Read every value below as a machine-learned estimate of what the stated method would give, not as a calculation or measurement. Some random noise has been added.

The value we adopt for the surrogate r²SCAN segregation energy (minimum dopant energy over interface sites minus its energy within the semiconductor) of a single Li interstitial located at the germanium (001)/Ir₂Si boundary (remark: an idealized interface) is -1.33 eV.
Note on the yttrium monosilicide/germanium (001) heterointerface hosting the Sn-on-Ge substitution (remark: an idealized interface): energy of segregation (dopant at the optimal interface site minus dopant in the semiconductor) with surrogate r²SCAN is 0.1 eV.
Property: interfacial segregation energy (energy at the preferred interface site, taking the semiconductor interior as zero); system: an interface between Ni₄B₃ and silicon (001) containing In occupying one Si site (remark: an idealized interface); surrogate r²SCAN value: -1.24 eV.
For nickel on silicon (001) with an interstitial Li atom at the interface (remark: an idealized interface), the surrogate r²SCAN segregation energy is -1.3 eV.
The interface segregation energy (referenced to the dopant inside the semiconductor, negative if the best interface site attracts it) obtained with surrogate r²SCAN for the Co_i defect placed at the tin-on-silicon (111) interface (remark: an idealized interface) is -1.4 eV.
Method: surrogate r²SCAN; property: interfacial segregation energy; structure: the rhodium/SiGe (001) interface with an extra Ni atom between lattice sites (remark: an idealized interface); value: -1.21 eV.
In the case of the cobalt disilicide/germanium (001) heterointerface hosting the Pt interstitial (remark: an idealized interface), the interface segregation energy (lowest-energy interface site minus semiconductor bulk site) from surrogate r²SCAN is -2.2 eV.
The surrogate r²SCAN value of the segregation energy (dopant energy at the best interface site minus that inside the semiconductor) for Sb on the Si sublattice at the SiGe (110) face beneath a layer of Y₃Si₅ (remark: an idealized interface) is -1.1 eV.
Applied to Sn substituting for Si at the interface between TaRh₃ and silicon (001) (remark: an idealized interface), surrogate r²SCAN gives the segregation energy as -0.7 eV.
Checked the surrogate r²SCAN interface segregation energy for the C_i defect at the junction of Zr₃Si₂ and germanium (111) (remark: an idealized interface) and got about -3.6 eV.
Estimated bulk-to-interface transfer energy (dopant energy at the best interface site minus that in the semiconductor) for the lanthanum monogermanide/SiGe (001) heterointerface hosting a single P atom replacing Si (remark: an idealized interface) (surrogate r²SCAN): -1.12 eV.
[surrogate r²SCAN] The solute segregation energy (energy with the dopant at its preferred interface site less that with it in the semiconductor) for Cr at an interstitial site at the buried interface of antimony-covered silicon (110) (remark: an idealized interface) is -0.1 eV.
For an interface between Pt₂Ge (Fe2P type) and germanium (111) containing a single Zr interstitial (remark: an idealized interface), we find the surrogate r²SCAN segregation energy (final minus initial energy as the dopant leaves the semiconductor interior for the best interface site) to be about -3.4 eV.
The segregation energy (minimum dopant energy over interface sites minus its energy within the semiconductor) that surrogate r²SCAN assigns to Se on the Si sublattice located at the SiGe (110)/IrGa boundary (remark: an idealized interface) is -2.1 eV.
